formula	symmetry	method	static dielectric constant κ
trigonal Ba₅Ta₄O₁₅	No. 165	ML-r2SCANh	37
cubic Be₄TeSe₃	No. 215	ML-B3LYP	8
Sr2CoWO6	C2/m	ML-r2SCAN+U and HSE06	21
orthorhombic K₂TiTe₃	No. 36	ML-r2SCANh	10
Ba2SrMn2O7	I4/mmm	ML-r2SCAN+U and PBEsol+U	39
rhombohedral Bi₂GeTe₄	No. 166	ML-r2SCAN+U and HSE06	175
rhombohedral K₂MnGeF₆	No. 148	ML-r2SCAN+U and HSE06	17
monoclinic Ca₂Pd₃O₈	No. 12	ML-r2SCAN meta-GGA	11
triclinic Al₃₆CrC₃S₂N₃₈	No. 2	ML-r2SCAN+rVV10 and HSE06	10
monoclinic Sr₂LuPaO₆	No. 14	ML-r2SCAN meta-GGA	19
monoclinic Sm₂NiTiO₆	No. 14	ML-r2SCAN+U and HSE06	22
rhombohedral Li₃SiSn₂F₁₈	No. 146	ML-r2SCAN+U and HSE06	5.8
trigonal CaPtV₂O₈	No. 164	ML-r2SCAN0	9
rhombohedral Li₃Al₄AsS₆	No. 146	ML-r2SCAN and r2SCAN+rVV10	7
rhombohedral Rb₂NiNp₃O₁₂	No. 166	ML-DFT (PBEsol)	14
YGaTe2	P21/m	ML-HSEsol	33